Rough figures, taken from calculations and perturbed at random

crystal, space group, system, theory, remark, result
α-gallium mononitride, -, O(N)–F(N), approximate HSE06 hybrid DFT, -, "binding energy E_b ((F(N)–O(N))^{1+} from F(N)^{0} + O(N)^{1+}, isolated defects minus complex) 0.28 eV"
ordered Hf0.5Zr0.5O2, Pc, "Va(O)–N(O), ordered arrangement of the alloy atoms", approximate HSE06 hybrid DFT, a level of N_O–v_O may be missing, "binding energy E_b ((N(O)–Va(O))^{3-} from N(O)^{1-} + Va(O)^{2-}, isolated defects minus complex) 0.07 eV"
4H-carborundum, -, C(i)–Ga(Si), approximate HSE06 hybrid DFT, -, "binding energy E_b (neutral defects, isolated defects minus complex) 1.93 eV"
diamond-cubic germanium, Fd-3m, F(i)–Si(Ge), approximate HSE06 hybrid DFT, -, "binding energy E_b ((Si(Ge)–F(i))^{1-} from Si(Ge)^{0} + F(i)^{1-}, isolated defects minus complex) 0.05 eV"